Surrogate-model predictions

HfO2 (Pca21), Cd on Hf's site next to Sc on Hf's site by ML-HSE (remark: shallow levels aren't counted) -> ε(3−/−) − Ev 1.49 eV
monoclinic zirconium dioxide, As–Cr defect pair (As_{Zr}–Cr_{i}) by ML-predicted HSE (remark: shallow levels aren't counted) -> ε(−/0) − Ev 3.9 eV
beta-gallium(III) oxide (#12), W–O defect pair (W_{Ga}–O_{i}) by ML-predicted HSE (remark: shallow levels aren't counted) -> ε(0/+) − Ev 2.96 eV
cubic indium(III) oxide, C–N defect pair (CIn–NO) by ML-estimated HSE (remark: shallow levels aren't counted) -> ε(3+/4+) − Ev 1.24 eV
4H-silicon carbide, Al–N defect pair (Al_{Si}–N_{i}) by estimated HSE (remark: shallow levels aren't counted) -> ε(+/2+) − Ev 0.15 eV
ordered Hf0.5Zr0.5O2 (#7), F–C defect pair (F_{O}–C_{i}), modeled as an ordered alloy by ML-estimated HSE (remark: shallow levels aren't counted) -> ε(−/+) − Ev 3.44 eV
θ-Al2O3 (C2/m), F on O's site next to Sb on Al's site by surrogate HSE (remark: shallow levels aren't counted) -> ε(3−/−) − Ev 6.43 eV
low quartz (silicon dioxide), vacancy–H defect pair (V_{O}–H_{i}) by ML-HSE (remark: shallow levels aren't counted) -> ε(−/0) − Ev 5.58 eV
C (Fd-3m), Li on C's site next to interstitial Na by estimated HSE (remark: shallow levels aren't counted) -> ε(0/+) − Ev 0.75 eV